Task: estimate the ML-r²SCAN result for InSbO4 (I41md).
Answer: c-axis electron effective mass 0.191 m0

Q: What does ML-r2SCAN+rVV10 give for K2CeBr4Cl2 (C2/m)?
A: The c-axis electron effective mass is 38 m0.